Predictions of a model fitted to DFT for known or invented materials (not simulated directly)

When the (110) surface of Al2Ge2O7 (C2/m) is calculated with ML-DFT-r2SCAN, the surface energy is 1.0 J/m2.
When the (0 1 1) K2LiMnP2 surface (Ibam) is calculated with ML-DFT-r2SCAN, the surface energy is 0.4 J/m2.